Estimated by a model fitted to DFT

According to ML-estimated r2SCAN+rVV10, a film of tetragonal NbAs (001) on rhombohedral Ni3Se2 (11-20) has a work of separation of 4.19 J/m². According to ML-estimated r2SCAN+rVV10, a film of hexagonal MoC (10-10) on hcp Os (10-10) has a work of separation of 5.69 J/m². At the ML-estimated r2SCAN+rVV10 level, a film of cubic HfC (100) on hcp Os (0001) shows a work of separation of 3.57 J/m². According to ML-estimated r2SCAN+rVV10, a film of fcc Pt (110) on perovskite CaSnO3 (010) (remark: this method failed a lab check: work of separation) has a work of separation of 1.94 J/m². At the ML-estimated r2SCAN+rVV10 level, a film of MAX-phase Ti2GaN (0001) on HfO2 (010) [Pbca] (remark: this method failed a lab check: work of separation) shows a work of separation of 3.31 J/m². At the ML-estimated r2SCAN+rVV10 level, a film of CsCl-type PrHg (111) on D0a TaNi3 (010) shows a work of separation of 3.43 J/m². According to ML-estimated r2SCAN+rVV10, Pm-3m TiTc(111) on P63mc CdS(0001)B (remark: this method failed a lab check: work of separation) has a work of separation of 3.26 J/m². According to ML-estimated r2SCAN+rVV10, a film of rhombohedral CaSnF6 (11-20) on tetragonal ZrO2 (001) has a work of separation of 1.54 J/m².